| Compound | Symmetry | Method | Result |
|---|---|---|---|
| Pm2Ti2O7 | Fd-3m | ML-DFT-r2SCAN | electronic permittivity 5.6 |
| rhombohedral scandium molybdate | No. 167 | ML-DFT-r2SCAN | electronic permittivity by r2SCAN 3.2 |
| cubic Mg10Cd3SO16 | No. 221 | ML-DFT-r2SCAN | electronic permittivity 3.4 |
| hexagonal C4H11N9O8 | No. 187 | ML-DFT-HSE06 | electronic permittivity 2.6 |
| Lu8In3P12RhO48 | P-1 | ML-DFT-r2SCAN | electronic permittivity 3.1 |
| orthorhombic BaSr7Hf4O16 | No. 61 | ML-DFT-r2SCAN | electronic permittivity 3.8 |
| FeSnWO6 | C2/c | ML-DFT-r2SCAN | electronic permittivity by r2SCAN 5.9 |
| rhombohedral calcium titanate | No. 161 | ML-DFT-r2SCAN | electronic permittivity 5.2 |
| monoclinic Rb6Ge3AuBr19 | No. 15 | ML-DFT-HSE06 | electronic permittivity 3.3 |
| Ba5Si8Ag2Sb6O37 | F-43m | ML-DFT-r2SCAN | electronic permittivity 3.2 |
| triclinic NaSn(C2O4)F·H2O | No. 2 | ML-r2SCAN and r2SCAN+rVV10 | electronic permittivity 2.8 |
| orthorhombic Y2Pb2O7 | No. 36 | ML-DFT-r2SCAN | electronic permittivity 5.1 |
| Ba3MoO6 | C2/m | ML-DFT-HSE06 | electronic permittivity 4.2 |
| triclinic MgCd14Te3Se3S9 | No. 1 | ML-DFT-r2SCAN | electronic permittivity by r2SCAN 6.1 |
| trigonal Ba3Sc2WO9 | No. 164 | ML-DFT-r2SCAN | electronic permittivity by r2SCAN 4.6 |
| tetragonal KGdAl3F15 | No. 141 | ML-r2SCAN and HSE06 | electronic permittivity 2.0 |
| orthorhombic KYZnAs2 | No. 48 | ML-DFT-r2SCAN | electronic permittivity by r2SCAN 9 |
| monoclinic Ho2MnB4O10 | No. 4 | ML-DFT-HSE06 | electronic permittivity 3.3 |
| orthorhombic GdCoGe2O7 | No. 67 | ML-r2SCAN+U and HSE06 | electronic permittivity 4.0 |
| K2TiSi6O15 | P-1 | ML-DFT-r2SCAN | electronic permittivity 2.6 |
| orthorhombic CaSc2Po4 | No. 62 | ML-DFT-HSE06 | electronic permittivity 11 |
| monoclinic Li2Sc3Ti6AgO18 | No. 15 | ML-DFT-r2SCAN | electronic permittivity 4.8 |
| monoclinic Ba5Mo3O14 | No. 9 | ML-DFT-HSE06 | electronic permittivity 4.0 |
| tetragonal nickel niobate | No. 136 | ML-HSE06, on the structure from r2SCAN+U | electronic permittivity 5.4 |